Estimates, from a fitted model

ML-estimated elastic stiffness constant C12 [GPa]
BaNd2Ti4O12: 114
TmSb3: 44.1
SiCl3 (R-3): 3.68
CsTaO3: 52
Cr0.96Ga0.04: 81
RbSrF3: 21.0
Nd2Gd6As2O17: 94
SeF6: 3.35
CeOs2O2: 158
Mg2TiCuO5: 112
KCl0.52Br0.48: 7.3
FeCoO2: 122
Fe0.85Mn0.15: 108
Sr2GeO4: 49.6
Os0.41Pt0.59: 240
Mg0.735Mn0.245Zn0.01Ca0.01CO3: 92
Nb0.41Mo0.59 (Im-3m, no. 229): 151
MoC: 225
ScTl2F9: 19.3
W0.8Mo0.2: 199
P3Sb3.1La3.9: 45.3
CeVSb: 41.3
Ca3MgSb2O9: 96
Mo3Sb6.57Te0.43: 74